Machine-learning estimates, not calculations

[estimated r²SCAN+rVV10] I4/mmm Y2BiO2(103) on Cmc21 WP2(111): separation work = 1.54 J/m2
[estimated r²SCAN+rVV10] film of P6/mmm LaGa₂(0001) on P3̄m1 Ni₂In₃(0001): separation work = 2.6 J/m2
[estimated r²SCAN+rVV10] film of P6/mmm FeSn(101̄0) on Pnma PdSi(011): separation work = 2.14 J/m2
[estimated r²SCAN+rVV10] film of P6/mmm LaCu₂(0001) on Pnna GeAsSe(001) (remark: this method failed a lab check: work of separation): separation work = 1.93 J/m2
[estimated r²SCAN+rVV10] film of Im3̄m W(110) on R3̄m La₂GeI₂(0001) (remark: this method failed a lab check: work of separation): separation work = 0.45 J/m2
[estimated r²SCAN+rVV10] I222 Ag2BaSnS4(001) on F-43m CuI(110): separation work = 0.37 J/m2
[estimated r²SCAN+rVV10] film of Pm3̄m NdHg(110) on F4̄3m CuI(110) (remark: this method failed a lab check: work of separation): separation work = 1.11 J/m2
[estimated r²SCAN+rVV10] film of P6₃/mmc Re(0001) on I4/mmm Ca₄As₂O(001) (remark: this method failed a lab check: work of separation): separation work = 1.5 J/m2
[estimated r²SCAN+rVV10] Pm-3m YAg(110) on Cmc21 Al4CO4(110) (remark: this method failed a lab check: work of separation): separation work = 1.64 J/m2
[estimated r²SCAN+rVV10] Pna21 CdP2(110) on P21/m HfSe3(10-1): separation work = 0.54 J/m2
[estimated r²SCAN+rVV10] film of Pm3̄n Nb₃Au(100) on Cmcm InPO₄(011) (remark: this method failed a lab check: work of separation): separation work = 2.55 J/m2
[estimated r²SCAN+rVV10] Pnma HfSi(110) on Pm-3m RbCaF3(110) (remark: this method failed a lab check: work of separation): separation work = 0.97 J/m2